Estimated by a model fitted to DFT

the fcc Pd(111)/rhombohedral BaTiF6(11-20) interface was studied in ML-estimated r2SCAN+rVV10 (remark: this method failed a lab check: work of separation), where its work per unit area to separate the interface into two free surfaces equals 0.5 J/m2. Within ML-estimated r2SCAN+rVV10, I4/mmm NbPd3(112) on R-3m Sb2Te2Se(0001) (remark: this method failed a lab check: work of separation) is found to have a work per unit area to separate the interface into two free surfaces of 1.4 J/m2. Within ML-estimated r2SCAN+rVV10, Cmcm NbB(111) on P42/mnm ZnF2(110) (remark: this method failed a lab check: work of separation) is found to have a work per unit area to separate the interface into two free surfaces of 1.7 J/m2. the tetragonal Pd4Se(100)/perovskite CaSnO3(001) interface was studied in ML-estimated r2SCAN+rVV10 (remark: this method failed a lab check: work of separation), where its work per unit area to separate the interface into two free surfaces equals 1.5 J/m2. the tetragonal TiAl3(101)/monoclinic MoO2(100) interface was studied in ML-estimated r2SCAN+rVV10, where its work per unit area to separate the interface into two free surfaces equals 2.7 J/m2. the tetragonal WSi2(110)/CsCl-type NdHg(111) interface was studied in ML-estimated r2SCAN+rVV10, where its work per unit area to separate the interface into two free surfaces equals 2.5 J/m2. Within ML-estimated r2SCAN+rVV10, the cubic AuZn(110)/PbFCl-type BaHBr(001) interface (remark: this method failed a lab check: work of separation) is found to have a work per unit area to separate the interface into two free surfaces of 0.5 J/m2. Within ML-estimated r2SCAN+rVV10, the hexagonal MoSe2(0001)/B1 KI(100) interface is found to have a work per unit area to separate the interface into two free surfaces of 0.2 J/m2.